Rough figures, taken from calculations and perturbed at random

At the approximate HSE06 hybrid DFT level, a W_Hf center in monoclinic HfO2 (P2_1/c) shows a (+1/0) thermodynamic transition level above the valence band edge of 3.27 eV.